# Predictions of a model fitted to DFT for real and hypothetical materials

Formula	Symmetry	Case	Functional	Result
In₂BeSe₄	No. 111	at T = 300 K	ML-r2SCAN+rVV10	median phonon MFP for thermal transport 67 nm
AgMg(110) on YVO4(110) (zircon structure)	-	-	ML-r2SCAN+rVV10	interfacial distance 1.7 Å
Lu₂O₃	No. 114	(102) surface plane	ML-r2SCAN	estimated forbidden gap width at the crystal surface 3.4 eV
CuS₂O₅	No. 14	-	ML-r2SCAN shifted to the HSE06 gap	Δn (long-wavelength limit) 0.19
Cu₂NbTiCa	No. 186	-	ML-r2SCAN	Im ε_inter at ħω = 3 eV 12
Fe₄CoNiO₈	No. 25	-	ML-r2SCAN+U	maximum local magnetic moment 4 Bohr magnetons
Sn₃SrS₄	No. 146	-	ML-r2SCAN+rVV10 and r2SCAN	largest shear component of the piezoelectric strain tensor 52 pC/N
V5NbFe4	P4/mmm	-	ML-r2SCAN	elastic tensor component C44 82 GPa